Surrogate-model predictions

estimated HSE06 gives a pair made of the Mn interstitial and a Zr atom occupying a Hf lattice site in monoclinic HfO$_2$ (remark: shallow levels aren't counted) a trap level E$_t$ − E$_v$ (-/2-) of 5.61 eV.